Predictions of a model fitted to DFT (not calculations)

We ran ML-r2SCAN+rVV10 on Ce(111) on Ta2C(01−11) (anti-CdI2 structure) (remark: this method failed a lab check) and found that its work of interfacial separation per unit area is 3.20 J m⁻².

When CaZn5Ga2 [Immm] is calculated with ML-DFT (r2SCAN), the B0 is 68 GPa.

We ran ML-r2SCAN with hybrid band edges on the a-Hf0.8Nb0.2O2.1/Si insulator-semiconductor interface (remark: a learned potential made the glass; this method failed a lab check) and found that its conduction band discontinuity (barrier for electrons) is 0.86 eV.

When amorphous Sb50La50 oxynitride with 47% N is calculated with ML-DFT (r2SCAN) (remark: a learned potential made the glass), the dielectric constant κ (static) is 24.7.

We ran an ML model of a dielectric-dependent hybrid + SOC on β-(AlxGa1−x)2O3 (x = 0.625)/β-(AlxGa1−x)2O3 (x = 0.25), coherently strained to (001)-oriented β-Al0.75Ga1.25O3 (remark: this method failed a lab check) and found that its band offset CBM(β-Al0.5Ga1.5O3) − CBM(β-Al1.25Ga0.75O3) is -0.77 eV.

We ran ML-r2SCAN+rVV10 on R-3m Bi2Te3 (0001) grown on P4/mmm K2PtCl4 (100) (remark: this method failed a lab check) and found that its interface separation energy is 0.14 J m⁻².

We ran ML-r2SCAN+rVV10 on LiBaPSe4 [P-3] and found that its effective mass of a hole (m*h) is 0.95 mₑ.

We ran ML-DFT (r2SCAN) on La2Rh4AgHf3 [P-4m2] and found that its estimated band gap is 0.00 eV.

We ran ML-r2SCAN+rVV10 on the (102) surface plane of Mg2BeZnSe4 [I-42m] and found that its IP is 6.24 eV.

When a TiPt3/BP (110) Schottky contact is calculated with ML-DFT (r2SCAN), the interfacial energy γ is 1.55 J m⁻².

We ran ML-HSE06 + SOC on CdSe/Cd0.3125Mg0.6875Se on ZnTe(110) (remark: this method failed a lab check) and found that its band offset VBM(CdSe) − VBM(Cd0.3125Mg0.6875Se) is 0.48 eV.

When I4/mmm ZrH2 (101) grown on I4/mcm CuAl2 (110) is calculated with ML-r2SCAN+rVV10 (remark: this method failed a lab check), the interface separation energy is 2.09 J m⁻².

When amorphous Ti–W–Sn–O (23.5 at.% Ti, 4.8 at.% W, 3.5 at.% Sn and 68.3 at.% O) is calculated with ML-r2SCAN+rVV10 (remark: a learned potential made the glass), the dens. is 4.76 g/cc.

When Pb on Lu's site in NaLuSe2 [R-3m] is calculated with an ML model of the study of a defect (r2SCAN, against HSE06's band edges) (remark: further charges may be stable), the mid-gap defect formation energy in the most favourable chemical-potential limit is 0.13 eV.

When Ti4SbSe5 [C2/m] is calculated with ML-DFT (r2SCAN), the formation enthalpy is -1.12 eV/atom.

We ran ML-r2SCAN+rVV10 with HSE06 band edges on P6/mmm LaGa2 (0001) on R-3m RbLaSe2 (10-14), fit 2 (remark: this method failed a lab check) and found that its electron barrier height is 0.38 eV.